Estimated by a model fitted to DFT

Formula  Theory  Remark  Result
film of tetragonal FePd (101) on rhombohedral Sr3P2O8 (0001)  ML-estimated r2SCAN+rVV10  this method failed a lab check: work of separation  work per unit area to separate the interface into two free surfaces 0.7 J m-2
Pm-3m AuZn(111) on P42/mnm CoGa3(111)  ML-estimated r2SCAN+rVV10  -  work per unit area to separate the interface into two free surfaces 2.2 J m-2
film of orthorhombic LaRh (010) on orthorhombic Ca2Ge (001)  ML-estimated r2SCAN+rVV10  this method failed a lab check: work of separation  work per unit area to separate the interface into two free surfaces 1.1 J m-2
film of palmierite-type Sr3V2O8 (0001) on trigonal MgO2H2 (0001)  ML-estimated r2SCAN+rVV10  -  work per unit area to separate the interface into two free surfaces 1 J m-2
P63/mmc Ti2AlN(0001) on Fm-3m PaN(100)  ML-estimated r2SCAN+rVV10  -  work per unit area to separate the interface into two free surfaces 2.9 J m-2
film of B2 NdCd (100) on monoclinic Ni3Sn4 (001)  ML-estimated r2SCAN+rVV10  -  work per unit area to separate the interface into two free surfaces 2.6 J m-2
Fm-3m Cu(100) on I-4 ZnAl2Se4(100)  ML-estimated r2SCAN+rVV10  this method failed a lab check: work of separation  work per unit area to separate the interface into two free surfaces 0.8 J m-2
film of FeB-type ZrGe (001) on monoclinic Pt6Si5 (001)  ML-estimated r2SCAN+rVV10  -  work per unit area to separate the interface into two free surfaces 2.8 J m-2
film of A15 Nb3Te (110) on orthorhombic Ca3GeO (121)  ML-estimated r2SCAN+rVV10  this method failed a lab check: work of separation  work per unit area to separate the interface into two free surfaces 1.8 J m-2
Y (0001) in contact with ZrO2-terminated cubic perovskite-structured BaZrO3 (001)  ML-estimated r2SCAN+rVV10  this method failed a lab check: a work of adhesion's change between two substrates  reversible work per unit area to separate the interface into two free surfaces 1.7 J m-2
film of rhombohedral Y2C (0001) on hexagonal WS2 (0001)  ML-estimated r2SCAN+rVV10  this method failed a lab check: work of separation  work per unit area to separate the interface into two free surfaces 1.6 J m-2
film of hexagonal Ti2InN (0001) on rhombohedral BiAlO3 (11-20)  ML-estimated r2SCAN+rVV10  this method failed a lab check: work of separation  work per unit area to separate the interface into two free surfaces 4.4 J m-2
film of cubic ZnTe (110) on tetragonal AgGaSe2 (101)  ML-estimated r2SCAN+rVV10  -  work per unit area to separate the interface into two free surfaces 0.3 J m-2
film of monoclinic Cu6Sn5 (110) on hexagonal Mg (10-11)  ML-estimated r2SCAN+rVV10  -  work per unit area to separate the interface into two free surfaces 1.8 J m-2
Au (001) in contact with MnP-structured NiSi (111)  ML-estimated r2SCAN+rVV10  this method has passed no lab check, and failed one on pairs that react  reversible work per unit area to separate the interface into two free surfaces 2.6 J m-2
Ni (111) in contact with matlockite-structured BiOCl (001)  ML-estimated r2SCAN+rVV10  this method failed a lab check: a work of adhesion's change between two substrates  reversible work per unit area to separate the interface into two free surfaces 0.5 J m-2
film of β-MoTe2 (001) on tetragonal MgSiAs2 (110)  ML-estimated r2SCAN+rVV10  this method failed a lab check: work of separation  work per unit area to separate the interface into two free surfaces 0.2 J m-2
film of face-centered cubic Au (100) on ε-Ni3N (10-11)  ML-estimated r2SCAN+rVV10  -  work per unit area to separate the interface into two free surfaces 3.5 J m-2
film of cubic ZrN (100) on cubic LaPt2 (111)  ML-estimated r2SCAN+rVV10  -  work per unit area to separate the interface into two free surfaces 2 J m-2
film of fcc Cu (100) on rhombohedral BaTiF6 (01-12)  ML-estimated r2SCAN+rVV10  this method failed a lab check: work of separation  work per unit area to separate the interface into two free surfaces 0.5 J m-2
Fm-3m Cu(111) on P63/mcm Nb5N6(0001)  ML-estimated r2SCAN+rVV10  -  work per unit area to separate the interface into two free surfaces 2.3 J m-2
Im-3m Cr(110) on Ia-3 Dy2O3(110)  ML-estimated r2SCAN+rVV10  this method failed a lab check: work of separation  work per unit area to separate the interface into two free surfaces 2 J m-2
film of D88 Ti5Si3 (10-10) on cubic Rb2TeCl6 (110)  ML-estimated r2SCAN+rVV10  this method failed a lab check: work of separation  work per unit area to separate the interface into two free surfaces 2.5 J m-2
film of orthorhombic AlTaO4 (001) on monoclinic VS4 (010)  ML-estimated r2SCAN+rVV10  -  work per unit area to separate the interface into two free surfaces 0.3 J m-2
film of cubic Na2S (111) on hexagonal AlN (10-10)  ML-estimated r2SCAN+rVV10  -  work per unit area to separate the interface into two free surfaces 0.9 J m-2
film of tetragonal Ta2B (001) on orthorhombic LaAsTe (001)  ML-estimated r2SCAN+rVV10  this method failed a lab check: work of separation  work per unit area to separate the interface into two free surfaces 2.1 J m-2
film of TaN (10-10) [P-6m2] on pyrite-type PtAs2 (110)  ML-estimated r2SCAN+rVV10  this method failed a lab check: work of separation  work per unit area to separate the interface into two free surfaces 1 J m-2
P42/mnm RuO2(110) on Pm-3m CsAu(110)  ML-estimated r2SCAN+rVV10  this method failed a lab check: work of separation  work per unit area to separate the interface into two free surfaces 0.9 J m-2
film of tetragonal SnO2 (100) on rhombohedral BaTiO3 (11-20)  ML-estimated r2SCAN+rVV10  -  work per unit area to separate the interface into two free surfaces 1.7 J m-2
film of tetragonal CoSn2 (101) on tetragonal Ba2SnO4 (001)  ML-estimated r2SCAN+rVV10  this method failed a lab check: work of separation  work per unit area to separate the interface into two free surfaces 0.7 J m-2
Sr(111) on CaTiO3(100) (orthorhombic perovskite structure)  ML-estimated r2SCAN+rVV10  this method failed a lab check: a work of adhesion's change between two substrates  reversible work per unit area to separate the interface into two free surfaces 1.2 J m-2
film of face-centered cubic Au (111) on cubic Rb2Se (111)  ML-estimated r2SCAN+rVV10  this method failed a lab check: work of separation  work per unit area to separate the interface into two free surfaces 0.4 J m-2